# Machine-learning estimates for possibly hypothetical materials

* K8FeSb7S16 (P-1): ML-HSE06 ion-clamped dielectric constant 5.22
* Cmc21 Si2N2O(110) on Fm-3m Cu(110), fit 2: ML-r2SCAN+rVV10 (remark: this method failed a lab check) work of separation W_sep 1.94 J m-2
* N10H14Cl4 (P21): ML-r2SCAN+rVV10 hole mass 6.9 m0
* Sr2PdIrP (P4/mmm): ML-r2SCAN shear modulus G 31.6 GPa
* amorphous Sn62Si28Fe10 oxide: ML-r2SCAN with HSE06's shift (remark: a learned potential made the glass; this method failed a lab check) estimated band gap energy by the Tauc method 3.03 eV
* Y2NiIr4Ge3 (P-4m2): ML-r2SCAN incompressibility 180 GPa
* ZrPtSi (110) (Pnma): ML-RPBE energy of oxygen adsorption with the revised Perdew–Burke–Ernzerhof (RPBE) functional -1.89 eV
* Li3SbSe3 (R3c): ML-r2SCAN (remark: without LO-TO splitting) ω_max(Γ) 344 1/cm
* CuGaGeTe4 (I-4), Cu on Te's site: ML-DD-RSH-CAM (remark: further charges may be stable) acceptor ionization energy (0/-1) 0.62 eV
* Zr5P2S4 in bilayer form: ML-r2SCAN+rVV10 (remark: this method failed a lab check) ideal work of separation 0.374 J m-2
* LaCo2Si4 (100) (Pnma): ML-r2SCAN surface energy per unit area 1.42 J m-2
* La16SnSe7S16 (Cmm2): ML-HSEsol estimated band gap E_g 1.11 eV
* amorphous Ti67Mg22Y11 oxide: ML-r2SCAN+rVV10 (remark: a learned potential made the glass) Young's modulus (Y) 124 GPa
* B7H4O2SZn (C2/c): ML-r2SCAN+rVV10 effective mass of electrons 1.74 m0
* MgSiSbAs (Cc), H interstitial: ML-HSE06 (remark: further charges may be stable) trap level E_t − E_v (+1/0) 0.83 eV
* Al0.6875Ga0.3125N/In0.3125Al0.3125Ga0.375N on GaN(0001): ML-HSE06 + spin-orbit coupling (remark: this method failed a lab check) E_v(Al0.6875Ga0.3125N) - E_v(In0.3125Al0.3125Ga0.375N) -0.53 eV
* YTa5C5 (Cm), (10-1) surface: ML-r2SCAN surface energy per unit area 1.87 J m-2
* aluminum magnesium silicon oxide glass (Mg/(Al+Mg+Si) = 0.38, Si/(Al+Mg+Si) = 0.14): an ML model of a learned potential density 2.79 g/cm3
* Al2Rh9Zn (P4/mmm): ML-r2SCAN formation energy -0.38 eV per atom
* Ba2NiPb (101) (P21/m): ML-PBEsol surface energy per unit area 0.47 J m-2
* BaCdO2 (P3121), V_Cd migration, ion charge: 2, path: the easiest: ML-r2SCAN on a learned potential's paths activation energy for migration 1.49 eV
* Al0.625Ga0.375As0.8125P0.1875/In0.625Al0.375P on GaAs0.375P0.625(001): ML-HSE06 + spin-orbit coupling (remark: this method failed a lab check) E_c(In0.625Al0.375P) - E_c(Al0.625Ga0.375As0.8125P0.1875) -0.07 eV
* TaSrSiON glass (26 at.% Ta, 8.9 at.% Sr, 2.2 at.% Si, 31.4 at.% O and 31.4 at.% N): ML-r2SCAN+rVV10 (remark: a learned potential made the glass) formation energy -2.21 eV per atom
* WSe2 monolayer covered by Dy0.8Ru0.2O1.6: ML-r2SCAN with hybrid band edges (remark: a learned potential made the glass; this method failed a lab check; 4f levels left out) E_c(Dy0.8Ru0.2O1.6) - E_c(WSe2) 1.68 eV
* Li2Ca10Co3Ag5N5 (I4/mmm): ML-r2SCAN formation energy -0.57 eV per atom
* Rb2KGaF6 (10-17) (R-3m), from the bulk band edges: ML-r2SCAN ionization energy 7.53 eV
* BeSnP2 (I-42d), In on Sn's site: an ML model of the study of a defect (r2SCAN, against HSE06's band edges) (remark: further charges may be stable) defect formation energy E_f (E_F at midgap, most favorable chemical potentials) 0.27 eV
* Na2ZnO2 (P21/c): ML-r2SCAN static dielectric constant ε_0 8.8
* amorphous Ge55Zr45 oxide: ML-r2SCAN with HSE06's shift (remark: a learned potential made the glass; this method failed a lab check) estimated band gap energy by the Tauc method 5.13 eV
* PrMg2(111)/monoclinic HfZrO4(001) [ferroelectric hafnia (100)] junction, coincidence cell 2: ML-r2SCAN+rVV10 (remark: this method failed a lab check) work of separation W_sep 1.86 J m-2
* MgAl2Si7O18 (P1): ML-HSE06 estimated band gap E_g 6.51 eV
* ErZn5 (10-10) (P63/mmc): ML-RPBE energy of nitrogen adsorption with the revised Perdew–Burke–Ernzerhof (RPBE) functional -1.10 eV